ML estimates (not simulated directly).

[ML-r2SCAN+U] CaMo3(BO3)4 [C2, no. 5]: slope of ln(magnetic moment) vs. ln(volume) = 0.2
[ML-DFT (r2SCAN)] Ca2Mg2EuCu3O8 [P4/mmm]: slope of ln(magnetic moment) vs. ln(volume) = 0.1